Estimates for ideal, clean interfaces

Task: estimate the ML-estimated r2SCAN+rVV10 result for I4/m Nb5Te4(100) on Pnma Ni2Si(100).
Answer: work of separation 1.25 J/m²

Task: estimate the ML-estimated r2SCAN+rVV10 result for cubic SrHg(100) on top of cubic Al(110).
Answer: work of separation 1.73 J/m²

Task: estimate the ML-estimated r2SCAN+rVV10 result for trigonal Pr<sub>2</sub>O<sub>2</sub>Se(0001) on top of cubic GeTe(111).
Answer: work of separation 0.68 J/m²

Task: estimate the ML-estimated r2SCAN+rVV10 result for P4/mmm Ba2Nb5O9(001) on P4/nmm CuMnAs(001).
Answer: work of separation 1.43 J/m²

Q: What does ML-estimated r2SCAN+rVV10 give for cubic Pd(100) on top of cubic NiMnSb(110)?
A: The work of separation is 3.61 J/m².

Q: What does ML-estimated r2SCAN+rVV10 give for Pm-3m TiTc(110) on Fd-3m YPt2(110)?
A: The work of separation is 4.05 J/m².

Q: What does ML-estimated r2SCAN+rVV10 give for cubic Na(110) on top of orthorhombic CaBr<sub>2</sub>(100) (remark: this method failed a lab check: work of separation)?
A: The work of separation is 0.18 J/m².

Q: What does ML-estimated r2SCAN+rVV10 give for Mg(0001) on NaCl(001) (rock salt structure) (remark: this method failed a lab check: a work of adhesion's change between two substrates)?
A: The work of separation is 0.2 J/m².

Q: What does ML-estimated r2SCAN+rVV10 give for cubic KMgF<sub>3</sub>(110) on top of orthorhombic DyCl<sub>3</sub>(010)?
A: The work of separation is 0.22 J/m².

Q: What does ML-estimated r2SCAN+rVV10 give for hexagonal VP(10-10) on top of cubic CoAl(100)?
A: The work of separation is 4.95 J/m².

Task: estimate the ML-estimated r2SCAN+rVV10 result for hexagonal BaAg<sub>5</sub>(0001) on top of hexagonal ThNi<sub>2</sub>(0001).
Answer: work of separation 2.59 J/m²

Task: estimate the ML-estimated r2SCAN+rVV10 result for Pm-3m LaPd3(111) on R-3m Bi2Te3(0001) (remark: this method failed a lab check: work of separation).
Answer: work of separation 1.15 J/m²

Q: What does ML-estimated r2SCAN+rVV10 give for orthorhombic AlTaO<sub>4</sub>(001) on top of hexagonal BN(0001)?
A: The work of separation is 0.37 J/m².

Q: What does ML-estimated r2SCAN+rVV10 give for Pnnm OsSb2(101) on Cmc21 Ag2GeS3(100)?
A: The work of separation is 0.92 J/m².

Task: estimate the ML-estimated r2SCAN+rVV10 result for P2/c ZnWO4(010) on Pbcn AlTaO4(010).
Answer: work of separation 1.6 J/m²

Q: What does ML-estimated r2SCAN+rVV10 give for P4/mmm Ba2Nb5O9(001) on Cmcm Y3Ge4(001)?
A: The work of separation is 1.48 J/m².

Task: estimate the ML-estimated r2SCAN+rVV10 result for cubic TbHg(110) on top of cubic Ag(111).
Answer: work of separation 2.1 J/m²

Q: What does ML-estimated r2SCAN+rVV10 give for rhombohedral InF<sub>3</sub>(0001) on top of rhombohedral Tl<sub>2</sub>O(0001)?
A: The work of separation is 0.51 J/m².

Q: What does ML-estimated r2SCAN+rVV10 give for cubic ScAl<sub>3</sub>(111) on top of monoclinic NiPS<sub>3</sub>(001) (remark: this method failed a lab check: work of separation)?
A: The work of separation is 0.63 J/m².

Q: What does ML-estimated r2SCAN+rVV10 give for Im-3m Li(110) on Pnma BaI2(001) (remark: this method failed a lab check: work of separation)?
A: The work of separation is 0.46 J/m².

Q: What does ML-estimated r2SCAN+rVV10 give for Sb(0001) on Ta3N5(110) (pseudobrookite structure) (remark: this method failed its lab check)?
A: The work of separation is 0.48 J/m².

Task: estimate the ML-estimated r2SCAN+rVV10 result for Im-3m W(111) on Fm-3m TiC(100).
Answer: work of separation 3.38 J/m²

Q: What does ML-estimated r2SCAN+rVV10 give for cubic Ni<sub>3</sub>Si(100) on top of tetragonal W<sub>5</sub>Si<sub>3</sub>(100)?
A: The work of separation is 4.16 J/m².

Task: estimate the ML-estimated r2SCAN+rVV10 result for orthorhombic Ta<sub>5</sub>B<sub>6</sub>(010) on top of tetragonal Nb<sub>3</sub>B<sub>2</sub>(100).
Answer: work of separation 6.86 J/m²

Task: estimate the ML-estimated r2SCAN+rVV10 result for cubic YB<sub>6</sub>(110) on top of cubic ErMg(100).
Answer: work of separation 3.54 J/m²

Task: estimate the ML-estimated r2SCAN+rVV10 result for rhombohedral NiS(02-21) on top of cubic Pt(111).
Answer: work of separation 2.46 J/m²

Q: What does ML-estimated r2SCAN+rVV10 give for 4H-type SiC(11−20) with a Ca(001) overlayer (remark: this method failed its lab check)?
A: The work of separation is 2.32 J/m².

Task: estimate the ML-estimated r2SCAN+rVV10 result for NiSi(111) with a Mg(0001) overlayer (remark: this method has passed no lab check, and failed one on pairs that react).
Answer: work of separation 2.29 J/m²

Q: What does ML-estimated r2SCAN+rVV10 give for orthorhombic ZrSi<sub>2</sub>(021) on top of cubic LiZn(111)?
A: The work of separation is 1.67 J/m².

Task: estimate the ML-estimated r2SCAN+rVV10 result for Cmcm TaB(111) on Fm-3m LaMg3(111).
Answer: work of separation 2.73 J/m²

Task: estimate the ML-estimated r2SCAN+rVV10 result for Cmcm ZrGe2(010) on R-3 BaSnF6(10-10) (remark: this method failed a lab check: work of separation).
Answer: work of separation 1.92 J/m²

Q: What does ML-estimated r2SCAN+rVV10 give for cubic TiC(100) on top of tetragonal AgAlSe<sub>2</sub>(101) (remark: this method failed a lab check: work of separation)?
A: The work of separation is 1 J/m².